Machine-learning estimates for possibly hypothetical materials (not first-principles results)

ML-r2SCAN+rVV10 with HSE06 band edges run on K2GeTe4 (space group Pnma), Te on Ge's site, in the growth that favours it most (remark: further charges may be stable) finished: formation energy for EF in the middle of the band gap = 0.9 eV